Properties predicted by machine learning for real and hypothetical materials (not first-principles results)

[ML-r2SCAN on a learned potential's paths] SrAu3Ta in #129, Au_i diffusion, path: the easiest: migration energy = 0.23 eV
[ML-r2SCAN] HfTiV4Pd2 in #225: electron-phonon resistivity at 300 K = 68 μΩ cm
[ML-r2SCAN] Fr2MgTl2SiSnS7 in #2: clamped-ion dielectric permittivity ε(∞) = 4.54
[an ML model of a learned potential] amorphous Al58Ge42 oxide: mass density = 3.31 g/cm3
[ML-r2SCAN+rVV10] ScBr2Cl in #70: estimated VBM–CBM gap = 3.12 eV
[ML-r2SCAN] SrRuO4 in P2/c, (010) surface: adsorption energy of OH calculated with the r²SCAN functional = 1.27 eV
[ML-r2SCAN] Al in P63/mmc, dilute Hf solute: heat of solution ΔH_sol from the pure element = -1.00 eV
[ML-r2SCAN+rVV10] monoclinic V2Se9(110) covered by SiC(110) (F-43m) (remark: this method failed a lab check): ideal work of separation (W_sep) = 1.51 J m⁻²
[ML-RPBE] TbRu2AlC(010) surface in #63: S adsorption energy (RPBE) = -2.37 eV
[ML-PBEsol] Ho3Ti2Mo5W3C6 in #12 (remark: 4f levels left out): estimated VBM–CBM gap = 0.00 eV
[ML-r2SCAN] amorphous silicon-selenium-sulfur (26 at.% Si, 13 at.% Se and 61 at.% S) (remark: a learned potential made the glass): static relative permittivity = 4.74
[ML-r2SCAN+rVV10 with HSE06 band edges] monolayer h-BN in contact with Sc(0001) (remark: this method failed a lab check): n-type Schottky barrier = 1.57 eV